# Properties predicted by machine learning for known or invented materials (not calculations)

amorphous 52SiO2·48HfO2
functional: ML-DFT-r2SCAN
remark: a learned potential made the glass
static dielectric constant: 8.8

a-Si0.54Zr0.18Al0.17W0.11O1.279N0.497
functional: ML-DFT-r2SCAN
remark: a learned potential made the glass
static dielectric constant: 9.4

amorphous Sn57Ge20Ga18Zn5 oxide
functional: ML-DFT-r2SCAN
remark: a learned potential made the glass
static dielectric constant: 13.0

a-Ge41Sb17Te22Se20
functional: ML-DFT-r2SCAN
remark: a learned potential made the glass
static dielectric constant: 29.1

amorphous Al65Si22Zr13 oxynitride with 50% N
functional: ML-DFT-r2SCAN
remark: a learned potential made the glass
static dielectric constant: 11.3

amorphous Ag35Ga33Zn32 oxide
functional: ML-DFT-r2SCAN
remark: a learned potential made the glass
static dielectric constant: 13.5

amorphous 57.5La2O3·26.7ZrO2·9.2Al2O3·6.7SiO2
functional: ML-DFT-r2SCAN
remark: a learned potential made the glass
static dielectric constant: 23.5

amorphous 95.8ZrO2·4.2Lu2O3
functional: ML-DFT-r2SCAN
remark: a learned potential made the glass
static dielectric constant: 23.4

a-Si6B14C71N9 (mass density 3.049 g cm⁻³)
functional: ML-DFT-r2SCAN
remark: a learned potential made the glass
static dielectric constant: 12.7

amorphous B66Hf27Fe7 oxide
functional: ML-DFT-r2SCAN
remark: a learned potential made the glass
static dielectric constant: 7.6

Sr50Ta19Sn14Sb17 metallic glass
functional: ML-DFT-r2SCAN
remark: a learned potential made the glass
static dielectric constant: 16.4

amorphous Ti35Co23Al23Nb19 oxide
functional: ML-DFT-r2SCAN
remark: a learned potential made the glass
static dielectric constant: 19.2

amorphous In73Se27
functional: ML-DFT-r2SCAN
remark: a learned potential made the glass
static dielectric constant: 28.4

amorphous 47.1Nb2O5·52.9TiO2
functional: ML-DFT-r2SCAN
remark: a learned potential made the glass
static dielectric constant: 26.9

amorphous 71.8SiO2·17.3B2O3·7.1Al2O3·3.8Li2O
functional: ML-DFT-r2SCAN
remark: a learned potential made the glass
static dielectric constant: 4.17

amorphous 87.4SiO2·9.3Ta2O5·3.3MgO
functional: ML-DFT-r2SCAN
remark: a learned potential made the glass
static dielectric constant: 5.29

amorphous C55Si45 oxide
functional: ML-DFT-r2SCAN
remark: a learned potential made the glass
static dielectric constant: 3.92

amorphous 65ZrO2·35SiO2
functional: ML-DFT-r2SCAN
remark: a learned potential made the glass
static dielectric constant: 14.5

amorphous In61W24Mg15 oxide
functional: ML-DFT-r2SCAN
remark: a learned potential made the glass
static dielectric constant: 15.7

amorphous Al63Na22Co9Si6 oxide
functional: ML-DFT-r2SCAN
remark: a learned potential made the glass
static dielectric constant: 7.8

a-Al0.66Si0.21B0.13O0.737N0.579
functional: ML-DFT-r2SCAN
remark: a learned potential made the glass
static dielectric constant: 8.4

amorphous 51SnO2·49SiO2
functional: ML-DFT-r2SCAN
remark: a learned potential made the glass
static dielectric constant: 8.3

amorphous 56.2Y2O3·43.8ZnO
functional: ML-DFT-r2SCAN
remark: a learned potential made the glass
static dielectric constant: 17.6

a-Ge16Si18As17Se49
functional: ML-DFT-r2SCAN
remark: a learned potential made the glass
static dielectric constant: 10.0